Estimated by a model fitted to DFT

A pair made of a vacancy on the P sublattice and B replacing In in indium monophosphide (InP) was studied in estimated DFT-HSE06, where its complex binding energy (Fermi level at the valence band maximum, energy cost of separating the pair) equals 0.45 eV.

A pair made of Sn replacing In and Na replacing In in monoclinic indium gallium zinc oxide (InGaZnO4) (space group #10) (compositionally ordered alloy) was studied in estimated DFT-HSE06, where its complex binding energy (neutral defects, energy cost of separating the pair) equals 2.91 eV.

Within ML-estimated DFT-HSE06, a pair made of interstitial Fe and Si replacing Sn in alpha-tin(II) oxide is found to have a complex binding energy ((Si_Sn-Fe_i)^+1 from Si_Sn^0 + Fe_i^+1, energy cost of separating the pair) of 0.4 eV.

Within ML-DFT-HSE06, a pair made of interstitial vanadium and a substitutional Zn atom in elemental silicon (Si) is found to have a complex binding energy (neutral defects, energy cost of separating the pair) of 2.62 eV.

A pair made of a vacancy on the Si sublattice and K replacing C in 4H-carborundum was studied in estimated DFT-HSE06, where its complex binding energy ((K_C-V_Si)^+2 from K_C^+2 + V_Si^0, energy cost of separating the pair) equals 6.04 eV.

Within ML-estimated DFT-HSE06, a pair made of interstitial Li and a substitutional As atom in cubic carbon (C) (space group #227) is found to have a complex binding energy ((As_C-Li_i)^0 from As_C^+1 + Li_i^-1, energy cost of separating the pair) of 3.27 eV.

A pair made of interstitial Ni and Li replacing Ga in β-gallium sesquioxide was studied in ML-predicted DFT-HSE06, where its complex binding energy (neutral defects, energy cost of separating the pair) equals 5.77 eV.

A pair made of interstitial C and a substitutional B atom in germanium (Ge) was studied in ML-DFT-HSE06, where its complex binding energy ((B_Ge-C_i)^-1 from B_Ge^-1 + C_i^0, energy cost of separating the pair) equals 0.95 eV.